| Compound | Symmetry | Case | Method | Remark | Ionization energy [eV] |
|---|---|---|---|---|---|
| orthorhombic La₂AgSbS₅ (110) | Cmc2₁, orthorhombic | - | ML-r2SCAN | - | 5.13 |
| monoclinic Cs₉NdSb₄O₁₆ (101̄) | P2/c, monoclinic | - | ML-r2SCAN | 4f levels left out | 3.64 |
| monoclinic CrPSeS₃ (201̄) | C2/m, monoclinic | - | ML-r2SCAN+rVV10 | - | 6.05 |
| tetragonal BaGe₂TeSe₄ (310) | I4₁22, tetragonal | - | ML-r2SCAN+rVV10 | - | 5.40 |
| Zn2AuTaO4 | R3m | (10-14) surface | ML-r2SCAN | - | 4.94 |
| HgCdS2 | Pnma | (100) surface | ML-r2SCAN+rVV10 | - | 6.00 |
| orthorhombic CdUS₄ (010) | Cmmm, orthorhombic | - | ML-r2SCAN | - | 6.11 |
| monoclinic NaAc₂AgO₄ (102) | P2₁, monoclinic | - | ML-r2SCAN | - | 3.81 |
| orthorhombic Ca₃Hf₂O₇ (101) | Ccce, orthorhombic | - | ML-r2SCAN | - | 5.36 |
| tetragonal germanium (001) | P4₃2₁2, tetragonal | - | ML-r2SCAN | - | 4.95 |
| triclinic Ba₂Cl₃F₁₃ (112̄) | P1̄, triclinic | - | ML-r2SCAN | - | 7.91 |
| orthorhombic Rb₂MgCl₄ (010) | Pnma, orthorhombic | - | ML-r2SCAN | - | 7.21 |
| tetragonal CsSr₂LaCa₈Al₈N₁₆ (310) | I4/m, tetragonal | - | ML-r2SCAN | - | 2.38 |
| Fe2Ba2O5 | Imma | (103) surface | ML-r2SCAN | - | 3.64 |
| orthorhombic Cs₂SrSn (011) | Pmmn, orthorhombic | - | ML-r2SCAN | - | 1.80 |
| trigonal KTh₂P₃ (0001) | P3̄m1, trigonal | - | ML-r2SCAN+rVV10 | - | 1.91 |
| rhombohedral Sc₂Al₂C₃ (011̄5) | R3̄m, rhombohedral | - | ML-r2SCAN | - | 3.73 |
| monoclinic Tl₄TiO₄ (010) | P2₁/c, monoclinic | - | ML-r2SCAN | - | 4.98 |
| orthorhombic LaSiAs₃ (112) | Pna2₁, orthorhombic | - | ML-r2SCAN | - | 4.43 |
| cubic K₃NbTe₄ (310) | I4̄3m, cubic | - | ML-r2SCAN+rVV10 | - | 4.49 |
| rhombohedral LiZn₃TaO₆ (011̄2) | R3̄c, rhombohedral | - | ML-r2SCAN | - | 6.11 |
| orthorhombic Cu₂InVSe₄ (120) | Ama2, orthorhombic | - | ML-r2SCAN+rVV10 | - | 5.04 |
| MgGa2O4 | Imma | (001) surface | ML-r2SCAN | - | 8.20 |
| monoclinic CuAlOS (100) | P2₁/c, monoclinic | - | ML-r2SCAN | - | 4.89 |